Surrogate-model predictions

c-Si, K at a Si site paired with Pt substituting for Si by surrogate HSE06 (remark: shallow levels aren't counted) → location of ε(-1/-2) above the valence band edge 1.11 eV